Learned estimates of DFT results for materials that may not exist

When MgTi₂O₅(001) [Cmcm] on GeSe(100) [Pnma] is calculated with ML-r2SCAN+rVV10 with HSE06 band edges, the valence band discontinuity ΔEv (positive if higher in MgTi₂O₅) is -2.55 eV.
We ran ML-r2SCAN+rVV10 with HSE06 band edges on Na(100) [Im3̄m] on an AgAuF₄(101) [I4/mcm] substrate (remark: this method failed a lab check) and found that its n-type barrier height is 0.70 eV.
We ran ML-r2SCAN+rVV10 with HSE06 band edges on the Ni(100)/1L-WSSe (S side down) contact (remark: this method failed a lab check) and found that its n-type barrier height is 0.70 eV.
We ran ML-hybrid DFT (HSE06) on Sn₅As₂Te₂ (P3̄m1, No. 164) and found that its predicted electronic band gap is 0.00 eV.
When C on O's site in Ca3Zn3Te2O12 (Ia-3d) (in the growth that favours it most) is calculated with ML-r2SCAN with HSE06 band edges (remark: further charges may be stable), the formation energy with the Fermi level at midgap is 5.65 eV.
When BaMo2As4Se8 (P41212) is calculated with ML-r2SCAN+rVV10, the shear modulus is 16.5 GPa.
When I4/mmm MoSi2(001) on R-3c AlF3(0001) is calculated with ML-r2SCAN+rVV10 with HSE06 band edges (remark: this method failed a lab check), the n-type barrier height is 3.40 eV.
We ran ML-DFT (r2SCAN) on Al₄LiFrSb₂Te₄ (P1, No. 1) (temperature: 300) and found that its directionally averaged lattice thermal conductivity κl at 300 K for a monoisotopic composition (Peierls–Boltzmann equation, r2SCAN) is 1.70 W/(m·K).
When Ti7V6BiO21 (Pmma) is calculated with ML-hybrid DFT (HSE06), the predicted electronic band gap is 1.13 eV.
When CdCuZnF₆ (P3̄1c, No. 163) is calculated with ML-hybrid DFT (HSE06), the predicted electronic band gap is 4.27 eV.
We ran ML-r2SCAN+rVV10 with HSE06 band edges on Fm-3m Pt(100) on Fd-3m La2Zr2O7(110) (remark: this method failed a lab check) and found that its n-type barrier height is 2.74 eV.
When HfSiO₄(101) [I4₁/amd] on MgSe₂(100) [Pa3̄] is calculated with ML-r2SCAN+rVV10 with HSE06 band edges, the valence band discontinuity ΔEv (positive if higher in HfSiO₄) is -2.59 eV.
We ran ML-r2SCAN+rVV10 on Sc₄Te₇ (C2/m, No. 12) and found that its predicted electronic band gap is 0.00 eV.
We ran ML-DFT (r2SCAN) on amorphous Zr68Ni32 (remark: a learned potential made the glass; the modulus is about 15% above a fully relaxed glass's) and found that its modulus of elasticity is 73 GPa.
When Tl(0001) on CaTiO3(001) (orthorhombic perovskite structure) is calculated with ML-r2SCAN+rVV10 with HSE06 band edges, the n-type barrier height is 0.26 eV.
When NbTlH₁₃C₆S₄ (I4̄m2, No. 119) is calculated with ML-hybrid DFT (HSE06), the predicted electronic band gap is 2.01 eV.
We ran ML-hybrid DFT (HSE06) on AlNiCa₂O₆ (P2₁/c, No. 14) and found that its predicted electronic band gap is 1.16 eV.
We ran ML-r2SCAN with HSE06 band edges on the interface between IrSn₂ and Si(100), with interfacial Sc (remark: this method failed a lab check) and found that its n-type barrier height is 0.50 eV.
When IrNi₈Co₃Ti₁₂ (P3c1, No. 158) is calculated with ML-DFT (r2SCAN), the electrical resistivity at 300 K is 109 μΩ cm.
We ran an ML model of a dielectric-dependent hybrid + spin-orbit coupling on a PbZrₓTi₁₋ₓO₃ (x = 0.25)/AgTaₓNb₁₋ₓO₃ (x = 0.75) heterostructure, coherently strained to (001)-oriented Ba₀.₅Sr₀.₅TiO₃ (remark: this method failed a lab check) and found that its conduction band discontinuity ΔEc (positive if higher in AgTa₀.₇₅Nb₀.₂₅O₃) is 0.07 eV.
We ran ML-r2SCAN with hybrid band edges, after melting in r2SCAN on amorphous Hf0.6Zr0.4O2 on Si (remark: this method failed a lab check) and found that its electron injection barrier is 1.31 eV.
We ran ML-RPBE on the (010) facet of Ru₂MgS₂ (Immm, No. 71) and found that its CO adsorption energy (RPBE) is -1.13 eV.
When InAs0.5P0.5/In0.5Al0.5P on InP(110) is calculated with ML-HSE06 + spin-orbit coupling (remark: this method failed a lab check), the valence band discontinuity ΔEv (positive if higher in InAs₀.₅P₀.₅) is 0.46 eV.
We ran an ML model of the study of a defect (r2SCAN, against HSE06's band edges) on a Srᵢ center in SnAl₂O₅ (Cmcm, No. 63) (remark: further charges may be stable) and found that its ΔEf of the defect at midgap under optimal growth conditions for its formation is 2.47 eV.
When amorphous As₅₃In₁₇S₁₇Sb₁₃ is calculated with ML-r2SCAN+rVV10 (remark: a learned potential made the glass), the energy of formation from the elements is -0.11 eV/atom.
We ran ML-r2SCAN+rVV10 on amorphous HfO₂-MgO-SiO₂ (41 mol% MgO and 13 mol% SiO₂, balance HfO₂) (remark: a learned potential made the glass) and found that its density (d) is 6.51 g/cm³.
We ran ML-HSE06 + spin-orbit coupling on a CdTe/CdSe heterostructure, coherently strained to (110)-oriented CdTe (remark: this method failed a lab check) and found that its valence band discontinuity ΔEv (positive if higher in CdTe) is 0.46 eV.
When the (010) surface of KCu2AsSe3 (P-1) is calculated with ML-DFT (r2SCAN), the E_surf is 0.22 J m⁻².
When the IrO₂(110)/1L-ZrS₃ contact is calculated with ML-r2SCAN+rVV10, the ideal work of separation (unrelaxed) is 0.80 J m⁻².
When Al0.5Ga0.5As/MgS on GaAs(001) is calculated with ML-HSE06 + spin-orbit coupling (remark: this method failed a lab check), the conduction band discontinuity ΔEc (positive if higher in MgS) is 0.02 eV.
When La₂Si₃O₉ (P6₃/m, No. 176) is calculated with ML-r2SCAN+rVV10, the shear modulus is 37.1 GPa.
When a Nbᵢ center in NbCu₃Te₄ (P4̄3m, No. 215) is calculated with ML-r2SCAN+rVV10 with HSE06 band edges (remark: further charges may be stable), the donor level (0/+1) above Ev is 1.03 eV.